We used a machine-learned model to estimate what the named method would give for every value below; these are not calculations or measurements. Some random noise has been added.

With the estimated DFT-r2SCAN functional, the interfacial dopant segregation energy for Y₂Au on Si(001) with the N_Si substitutional defect at the interface (remark: an idealized interface) works out to about -3.45 eV.
Within the estimated DFT-r2SCAN approximation, the segregation energy per dopant atom for Sb substituting for Si at the interface between OsO₂ and SiGe(001) (remark: an idealized interface) takes the value -0.9 eV.
What does estimated DFT-r2SCAN give for the interface segregation energy of C on a host lattice site sitting between the Hf₀.₇Al₀.₃O₁.₅₉N₀.₁₈ film and the SiGe(001) surface (remark: an idealized interface; a learned potential made the glass)? -0.61 eV.
With exchange and correlation described by estimated DFT-r2SCAN, the segregation energy (minimum dopant energy over interface sites minus its energy within the semiconductor) for an interstitial Cl atom at the interface of SiGe(001) with an overlayer of Nb₀.₉Ti₀.₁O₂.₄₅ (remark: an idealized interface; a learned potential made the glass) is -5.4 eV.
Estimated DFT-r2SCAN bulk-to-interface segregation energy for a single Nb interstitial placed at the ScGe-on-SiGe(110) interface (remark: an idealized interface): -1.36 eV.
